Estimates, from a fitted model

Table. ML-estimated forbidden gap [eV].
Ca7H11.4O0.6Cl2: 4.3
ScRu2BrO5: 0.78
Ba2Pr3Eu3Cu3S12: 1.6
Na2Zn0.8Cd0.2Sn2S6: 2.8
Cr2 Mg1 Se4: 1.4
Tl2Cr0.2Sn0.8Se3: 1.1
Ba2Zn0.9Co0.1O2Cl2: 3.2
Nb2CoPb3O9: 2.3